Values estimated by a neural network

Q: What does ML-r2SCAN meta-GGA give for tetragonal NiIr₂Zn (space group P4mm, tetragonal)?
A: The highest plasma frequency is 4.9 eV.

Task: estimate the ML-r2SCAN meta-GGA result for orthorhombic Y₂NiZn₅ (space group Cmcm, orthorhombic).
Answer: highest plasma frequency 4.7 eV